formula & functional & remark & per-atom formation energy [eV atom⁻¹] \\
\hline
amorphous Zn61Zr23In16 oxide & ML-r²SCAN+rVV10 & a learned potential made the glass & -2.19 \\
amorphous tantalum magnesium oxide (Mg/(Ta+Mg) = 0.3) & ML-r²SCAN+rVV10 & a learned potential made the glass & -3.04 \\
a-SiAlCaON (23.1 at.% Si, 13.2 at.% Al, 4.9 at.% Ca, 34.7 at.% O and 24.1 at.% N) & ML-r²SCAN+rVV10 & a learned potential made the glass & -2.28 \\
a-Se-Te-Ge (30 at.% Te and 29 at.% Ge, balance Se) & ML-r²SCAN+rVV10 & a learned potential made the glass & -0.09 \\
amorphous Zr-Ni alloy (21 at.% Ni, balance Zr) & ML-r²SCAN & a learned potential made the glass & -0.08 \\
a-Si-P (11 at.% P, balance Si) & ML-r²SCAN & a learned potential made the glass & 0.17 \\
amorphous tellurium lanthanum titanium oxide (La/(Te+La+Ti) = 0.31, Ti/(Te+La+Ti) = 0.27) & ML-r²SCAN+rVV10 & a learned potential made the glass & -2.52 \\
amorphous Ni-B-Si alloy (19 at.% B and 7 at.% Si, balance Ni) & ML-r²SCAN & a learned potential made the glass & -0.17 \\
amorphous Ti-Ge alloy (38 at.% Ge, balance Ti) & ML-r²SCAN & a learned potential made the glass & -0.45 \\
a-SiSrMgON (31.3 at.% Si, 10.1 at.% Sr, 2.6 at.% Mg, 17.4 at.% O and 38.6 at.% N) & ML-r²SCAN+rVV10 & a learned potential made the glass & -1.76 \\
a-Al-H-N (18 at.% H and 7 at.% N, balance Al, density 1.981 g/cm³) & ML-r²SCAN+rVV10 & a learned potential made the glass & -0.07 \\
amorphous Fe-B-Al-Ta alloy (24 at.% B, 6 at.% Al and 5 at.% Ta, balance Fe) & ML-r²SCAN & a learned potential made the glass & -0.02 \\
amorphous zirconium lanthanum zinc oxide (La/(Zr+La+Zn) = 0.29, Zn/(Zr+La+Zn) = 0.25) & ML-r²SCAN+rVV10 & a learned potential made the glass & -3.31 \\
a-Se-Ge-Te (34 at.% Ge and 14 at.% Te, balance Se) & ML-r²SCAN+rVV10 & a learned potential made the glass & -0.14 \\
a-Ti-Sn-Hf-O (cation ratio Ti:Sn:Hf = 61:29:10) & ML-r²SCAN+rVV10 & a learned potential made the glass & -2.93 \\
a-Te-Ge-P-S (13 at.% Ge, 10 at.% P and 7 at.% S, balance Te) & ML-r²SCAN+rVV10 & a learned potential made the glass & 0.07 \\
amorphous phosphorus silicon lanthanum oxide (Si/(P+Si+La) = 0.37, La/(P+Si+La) = 0.23) & ML-r²SCAN+rVV10 & a learned potential made the glass & -2.94 \\
amorphous indium tin zirconium oxide (In$_{0.89}$Sn$_{0.06}$Zr$_{0.05}$O$_{1.555}$) & ML-r²SCAN+rVV10 & a learned potential made the glass & -1.88 \\
a-AlSiCaON (23 at.% Al, 12.9 at.% Si, 5.8 at.% Ca, 42.5 at.% O and 15.7 at.% N) & ML-r²SCAN+rVV10 & a learned potential made the glass & -2.62 \\
amorphous B66H25Si9 at 2.470 g/cm³ & ML-r²SCAN+rVV10 & a learned potential made the glass & 0.24 \\
amorphous Ge43In28Te29 & ML-r²SCAN+rVV10 & a learned potential made the glass & -0.03 \\
a-Te-S-Si (31 at.% S and 12 at.% Si, balance Te) & ML-r²SCAN+rVV10 & a learned potential made the glass & -0.12 \\
a-SiAlBON (26.8 at.% Si, 9.7 at.% Al, 4.1 at.% B, 29.7 at.% O and 29.7 at.% N) & ML-r²SCAN+rVV10 & a learned potential made the glass & -1.95 \\
a-As-Ge-Se-Te (29 at.% Ge, 24 at.% Se and 16 at.% Te, balance As) & ML-r²SCAN+rVV10 & a learned potential made the glass & 0.00 \\